Task: estimate the ML-HSE06 hybrid DFT result for La15Se9S6N5 [C2/m].
Answer: predicted band gap 1.89 eV

Task: estimate the ML-DD-RSH-CAM with spin-orbit coupling result for KNa11BiNb3O16 [#5].
Answer: predicted band gap 5.84 eV

Q: What does ML-HSE06 hybrid DFT give for ZnVP2O7 [#2]?
A: The predicted band gap is 3.25 eV.

Q: What does ML-HSE06 hybrid DFT give for the yttrium mercury germanide YHgGe [#11]?
A: The predicted band gap is 0.00 eV.

Q: What does ML-HSE06 hybrid DFT give for Mg4P2SeS [#160]?
A: The predicted band gap is 1.72 eV.

Q: What does ML-GW (G₀W₀@r2SCAN) give for the beryllium yttrium fluoride BeYF5 [#15]?
A: The predicted band gap is 11.26 eV.

Q: What does ML-HSE06 hybrid DFT give for Sr5Nb4Cd3Pb6O26 [Cmcm]?
A: The predicted band gap is 1.84 eV.

Q: What does ML-PBE0 give for TeZrO3 [Pbam]?
A: The predicted band gap is 2.79 eV.

Q: What does ML-HSE06 hybrid DFT give for KHI2 [#229]?
A: The predicted band gap is 4.59 eV.

Q: What does ML-HSE06 hybrid DFT give for the cesium zirconium germanide Cs3ZrGe4 [#62]?
A: The predicted band gap is 0.71 eV.

Task: estimate the ML-HSE06 hybrid DFT result for SrCaSn2Sb2 [P4mm].
Answer: predicted band gap 0.00 eV

Q: What does ML-HSE06 hybrid DFT give for C9H10AgSiSe2 [#4]?
A: The predicted band gap is 3.11 eV.

Q: What does ML-HSE06 hybrid DFT give for the Ni-Al compound Ni2Al3 [#164]?
A: The predicted band gap is 0.00 eV.

Q: What does ML-HSE06 hybrid DFT give for Cs3Ba2I2Cl5 [#139]?
A: The predicted band gap is 5.31 eV.

Task: estimate the ML-HSE06 hybrid DFT result for KSrCuSb4IrS [P-1].
Answer: predicted band gap 0.00 eV

Q: What does ML-HSE06 hybrid DFT give for Nb3AsN2F3 [#164]?
A: The predicted band gap is 0.00 eV.

Task: estimate the ML-HSE06 hybrid DFT result for SrInGeF [P3m1].
Answer: predicted band gap 0.77 eV

Task: estimate the ML-HSE06 hybrid DFT result for TeP12H13C6Br [#4].
Answer: predicted band gap 3.07 eV

Q: What does ML-HSE06 hybrid DFT give for KHf2(PO4)3 [R-3c]?
A: The predicted band gap is 7.13 eV.

Q: What does ML-HSE06 hybrid DFT give for the Rb-Sr-Hf compound Rb2SrHf6 [#164]?
A: The predicted band gap is 0.00 eV.

Task: estimate the ML-HSE06 hybrid DFT result for the strontium zirconium nitride SrZrN3 [#11].
Answer: predicted band gap 0.35 eV

Task: estimate the ML-HSE06 hybrid DFT result for Sm3Mn9Al9Ge3C5 [#38] (remark: 4f levels left out).
Answer: predicted band gap 0.00 eV

Q: What does ML-HSE06 hybrid DFT give for AgHgPS4 [#7]?
A: The predicted band gap is 2.55 eV.

Task: estimate the ML-HSE06 hybrid DFT result for K2SiS3 [C2/m].
Answer: predicted band gap 3.94 eV